Task: estimate the ML-r2SCAN+rVV10 result for Pnma Sb2S3(100) on P-31m BaSb2O6(11-20) (remark: this method failed a lab check).
Answer: work of separation 0.62 J m-2

Q: What does ML-r2SCAN+rVV10 give for the Rh(100)/Bi4O7(010) interface (remark: this method failed a lab check)?
A: The work of separation is 1.47 J m-2.

Q: What does ML-r2SCAN+rVV10 give for the SnO2(110)/YScO3(110) interface (remark: this method failed a lab check)?
A: The work of separation is 2.24 J m-2.

Task: estimate the ML-r2SCAN+rVV10 result for the PtSe2(0001)/rhombohedral BaTiO3(11-20) interface (remark: this method failed a lab check).
Answer: work of separation 0.33 J m-2